Estimated by a model fitted to DFT

According to ML-estimated r²SCAN+rVV10, Rb₂PtC₂(10-10)/AgCl(110) has a work of separation of 0.44 J/m².
At the ML-estimated r²SCAN+rVV10 level, Ni(110)/Pt₂Ge₃(201) shows a work of separation of 3.88 J/m².
At the ML-estimated r²SCAN+rVV10 level, Im-3m Cr(100) on P63/m Si3N4(10-10) (remark: this method failed a lab check: work of separation) shows a work of separation of 3.15 J/m².
According to ML-estimated r²SCAN+rVV10, Sc₅Ge₃(10-11)/HfTe₃(001) has a work of separation of 1.47 J/m².
At the ML-estimated r²SCAN+rVV10 level, tetragonal YSi₂(103)/Ta₂Se(001) shows a work of separation of 0.47 J/m².
According to ML-estimated r²SCAN+rVV10, the interface between Co(0001) and LaScO₃(010) (remark: this method failed a lab check: a work of adhesion's change between two substrates) has a work of separation of 1.29 J/m².
At the ML-estimated r²SCAN+rVV10 level, KF(100)/Ca₃WO₆(10-1) shows a work of separation of 0.68 J/m².
At the ML-estimated r²SCAN+rVV10 level, Cu₂WS₄(001)/cubic GeTe(100) shows a work of separation of 0.26 J/m².
At the ML-estimated r²SCAN+rVV10 level, the interface between NiAl(110) and VSi₂(0001) (remark: this method has passed no lab check, and failed one on pairs that react) shows a work of separation of 3.3 J/m².
According to ML-estimated r²SCAN+rVV10, ScB₂(10-11)/Ag₃Sn(001) has a work of separation of 1.96 J/m².
According to ML-estimated r²SCAN+rVV10, YB₂(10-10)/HfSi₂(010) has a work of separation of 4.01 J/m².
At the ML-estimated r²SCAN+rVV10 level, KZnF₃(110)/SiO₂(100) (I-42d) shows a work of separation of 2.06 J/m².